Estimates from a network trained on simulations for possibly hypothetical materials (not first-principles results):

Formula	Symmetry	Method	Result
In3AlS6	I41/amd	ML-r2SCAN and r2SCAN+rVV10	electronic permittivity 6.18
BaLu2O4	C2/m	ML-DFT (r2SCAN)	electronic permittivity 3.93
chalcopyrite silver gallium ditelluride	-	ML-r2SCAN and r2SCAN+rVV10	electronic permittivity 9.9
hexagonal strontium terbium oxide SrTb<sub>2</sub>O<sub>6</sub>	P6<sub>3</sub>/mcm, No. 193	ML-hybrid DFT (HSE06)	electronic permittivity 3.28
CdGa4N4Se	R3m	ML-DFT (r2SCAN)	electronic permittivity by r2SCAN 6.72
monoclinic magnesium tungsten oxide Mg<sub>3</sub>WO<sub>6</sub>	P2<sub>1</sub>/c, No. 14	ML-r2SCANh	electronic permittivity 3.88
trigonal YGeSbO<sub>6</sub>	P312, No. 149	ML-hybrid DFT (HSE06)	electronic permittivity 3.52
Mn6GePo4	P4/n	ML-DFT (r2SCAN)	electronic permittivity by r2SCAN 10.8
rhombohedral ZnIn<sub>2</sub>CO<sub>6</sub>	R3, No. 146	ML-DFT (r2SCAN)	electronic permittivity 4.00
monoclinic Hf<sub>3</sub>Co<sub>6</sub>Sn<sub>2</sub>GeO<sub>18</sub>	P2<sub>1</sub>/m, No. 11	ML-hybrid DFT (HSE06)	electronic permittivity 4.20
hexagonal Sr<sub>2</sub>ZrTiGe<sub>2</sub>O<sub>10</sub>	P6<sub>3</sub>22, No. 182	ML-hybrid DFT (HSE06)	electronic permittivity 3.45
monoclinic MnZn<sub>2</sub>TcSnO<sub>7</sub>	C2/m, No. 12	ML-hybrid DFT (HSE06)	electronic permittivity 4.56
monoclinic sodium beryllium hydride Na<sub>2</sub>Be<sub>3</sub>H<sub>8</sub>	Pc, No. 7	ML-DFT (r2SCAN)	electronic permittivity by r2SCAN 2.72
monoclinic magnesium tin oxide Mg<sub>2</sub>Sn<sub>3</sub>O<sub>8</sub>	P2<sub>1</sub>/m, No. 11	ML-DFT (r2SCAN)	electronic permittivity by r2SCAN 3.44
PbSi2SnO6	P1	ML-r2SCAN+U and HSE06	electronic permittivity 3.65
hexagonal Mg<sub>2</sub>Cd<sub>6</sub>Ge<sub>15</sub>PtO<sub>40</sub>	P6<sub>3</sub>mc, No. 186	ML-DFT (r2SCAN)	electronic permittivity by r2SCAN 3.98
tetragonal Ba<sub>2</sub>Sr<sub>3</sub>Cr<sub>2</sub>Ga<sub>8</sub>O<sub>23</sub>	P4bm, No. 100	ML-hybrid DFT (HSE06)	electronic permittivity 3.07
monoclinic CoSn(PO<sub>4</sub>)<sub>2</sub>	P2<sub>1</sub>/m, No. 11	ML-r2SCAN+U and HSE06	electronic permittivity 2.95
triclinic strontium copper scandium oxide Sr<sub>3</sub>Cu<sub>3</sub>Sc<sub>4</sub>O<sub>12</sub>	P-1, No. 2	ML-r2SCAN and HSE06	electronic permittivity 4.17
triclinic CaMnFe<sub>2</sub>Co<sub>2</sub>P<sub>3</sub>O<sub>12</sub>	P-1, No. 2	ML-HSE06, on the structure from r2SCAN+U	electronic permittivity 3.26
triclinic Bi<sub>2</sub>SiO<sub>4</sub>(CO<sub>3</sub>)	P-1, No. 2	ML-DFT (r2SCAN)	electronic permittivity 4.28
orthorhombic scandium indium bismuth sulfide Sc<sub>3</sub>In<sub>2</sub>BiS<sub>9</sub>	Pccn, No. 56	ML-hybrid DFT (HSE06)	electronic permittivity 6.85
orthorhombic Ca<sub>2</sub>SiSe<sub>4</sub>	Ama2, No. 40	ML-r2SCAN+rVV10 and PBEsol+U	electronic permittivity 5.84
Si2Sn4P12Os3	Ibam	ML-DFT (r2SCAN)	electronic permittivity by r2SCAN 17.3
triclinic K<sub>3</sub>NaAs<sub>2</sub>P<sub>4</sub>	P-1, No. 2	ML-r2SCAN and r2SCAN+rVV10	electronic permittivity 5.48
monoclinic Sc<sub>4</sub>Ti<sub>3</sub>AsAuO<sub>16</sub>	C2, No. 5	ML-DFT (r2SCAN)	electronic permittivity by r2SCAN 5.50
triclinic BiSb<sub>31</sub>O<sub>48</sub>	P1, No. 1	ML-DFT (r2SCAN)	electronic permittivity 5.07
cubic zinc aluminum sulfide (ZnAl<sub>2</sub>S<sub>4</sub>)	I-43m, No. 217	ML-DFT (r2SCAN)	electronic permittivity 4.72
orthorhombic YAgTeSe	Cmm2, No. 35	ML-DFT (r2SCAN)	electronic permittivity by r2SCAN 8.8
KBa2Ga2F11	I4/mmm	ML-r2SCAN0	electronic permittivity 2.04
NaBrO₄·H₂O	C2/c	ML-HSE06, on the structure from r2SCAN+U	electronic permittivity 2.26
monoclinic rubidium magnesium telluride Rb<sub>2</sub>Mg<sub>3</sub>Te<sub>4</sub>	Pm, No. 6	ML-hybrid DFT (HSE06)	electronic permittivity 4.49